Machine-learning estimates, not calculations

Q: What does surrogate r²SCAN+rVV10 give for P63/mmc TaS2(0001) on P-3m1 ThCu2P2(0001) (remark: this method failed a lab check: work of separation)?
A: The work of separation is 0.79 J/m².

Q: What does surrogate r²SCAN+rVV10 give for F-43m BAs(110) on F-43m AlP(110)?
A: The work of separation is 1.44 J/m².

Q: What does surrogate r²SCAN+rVV10 give for AcH₂ (111) [Fm3̄m] on top of V₃Si (111) [Pm3̄n]?
A: The work of separation is 1.95 J/m².

Task: estimate the surrogate r²SCAN+rVV10 result for Pm-3m NdCd(110) on P-6m2 ZrTe(10-10).
Answer: work of separation 1.24 J/m²

Q: What does surrogate r²SCAN+rVV10 give for Sn(100) on LiCl(001) (rock salt structure) (remark: this method failed a lab check: a work of adhesion's change between two substrates)?
A: The work of separation is 0.28 J/m².

Task: estimate the surrogate r²SCAN+rVV10 result for Pbam Ti9Se2(010) on P63/mmc Hf(10-10).
Answer: work of separation 2.96 J/m²

Task: estimate the surrogate r²SCAN+rVV10 result for V₅Si₃ (110) [I4/mcm] on top of ZrGeO₄ (112) [I4₁/a] (remark: this method failed a lab check: work of separation).
Answer: work of separation 2.96 J/m²

Q: What does surrogate r²SCAN+rVV10 give for Sc(0001) on V-ended V2AlC(0001) (211 MAX structure) (remark: this method has passed no lab check, and failed one on pairs that react)?
A: The work of separation is 3.92 J/m².

Task: estimate the surrogate r²SCAN+rVV10 result for Ti(0001) on TaSi2(0001) (C40 structure) (remark: this method has passed no lab check, and failed one on pairs that react).
Answer: work of separation 4.7 J/m²

Q: What does surrogate r²SCAN+rVV10 give for TaN (101̄0) [P6̄m2] on top of CaZn₂P₂ (0001) [P3̄m1] (remark: this method failed a lab check: work of separation)?
A: The work of separation is 0.66 J/m².

Q: What does surrogate r²SCAN+rVV10 give for RuSb₂ (010) [Pnnm] on top of Al₅C₃N (0001) [P6₃/mmc]?
A: The work of separation is 0.72 J/m².

Task: estimate the surrogate r²SCAN+rVV10 result for C2/m TaSb2(001) on Fd-3m Si(111) (remark: this method failed a lab check: work of separation).
Answer: work of separation 3.09 J/m²

Task: estimate the surrogate r²SCAN+rVV10 result for Fm-3m Rh(111) on P42/mnm CrO2(110).
Answer: work of separation 1.96 J/m²

Q: What does surrogate r²SCAN+rVV10 give for AlGaN₂ (010) [Pmc2₁] [wurtzite (10-10)] on top of RuGa₂ (001) [Fddd]?
A: The work of separation is 2.01 J/m².

Task: estimate the surrogate r²SCAN+rVV10 result for Pm-3m YbIn(100) on Pm-3m RuAl(111).
Answer: work of separation 3.9 J/m²

Task: estimate the surrogate r²SCAN+rVV10 result for Mg (0001) [P6₃/mmc] on top of Ta₂N (0001) [P3̄1m].
Answer: work of separation 3.22 J/m²

Task: estimate the surrogate r²SCAN+rVV10 result for Pt (100) [Fm3̄m] on top of Sr₃P₂O₈ (0001) [R3̄m] (remark: this method failed a lab check: work of separation).
Answer: work of separation 0.65 J/m²

Q: What does surrogate r²SCAN+rVV10 give for SrGa₄ (112) [I4/mmm] on top of CdS (110) [F4̄3m] (remark: this method failed a lab check: work of separation)?
A: The work of separation is 0.98 J/m².

Q: What does surrogate r²SCAN+rVV10 give for Fm-3m YSb(100) on I4/mcm RbN3(001) (remark: this method failed a lab check: work of separation)?
A: The work of separation is 0.7 J/m².

Q: What does surrogate r²SCAN+rVV10 give for Pnma NiGe(001) on P42/mnm TiO2(101) (remark: this method failed a lab check: work of separation)?
A: The work of separation is 0.91 J/m².

Task: estimate the surrogate r²SCAN+rVV10 result for TiB₂ (0001) [P6/mmm] on top of Ga (100) [Cmce].
Answer: work of separation 3.9 J/m²

Q: What does surrogate r²SCAN+rVV10 give for Sn (110) [I4₁/amd] on top of GaF₃ (0001) [R3̄c] (remark: this method failed a lab check: work of separation)?
A: The work of separation is 1.21 J/m².

Q: What does surrogate r²SCAN+rVV10 give for P-6m2 WC(10-10) on Pm-3m ZrRu(110)?
A: The work of separation is 4.91 J/m².

Q: What does surrogate r²SCAN+rVV10 give for Co₂AlSi₂ (0001) [P3̄m1] on top of TaSi₂ (101̄1) [P6₄22]?
A: The work of separation is 3.11 J/m².